Neural-network predictions for known or invented materials

When samarium scandium selenide (Sm₅Sc₄Se₁₀) [P4/mmm] is calculated with ML-r2SCAN+rVV10, the imaginary dielectric function ε2(633 nm) is 2.4.
We ran ML-r2SCAN on Ni4ScGa5 [P4/mmm] and found that its imaginary dielectric function ε2(633 nm) is 12.4.
When the Sc-Zn-Cu-Pt compound Sc₂Zn₁₂CuPt [P4/mmm] is calculated with ML-r2SCAN, the imaginary dielectric function ε2(633 nm) is 17.0.
When Sr4Pd3Ga [Pmm2] is calculated with ML-r2SCAN, the imaginary dielectric function ε2(633 nm) is 11.5.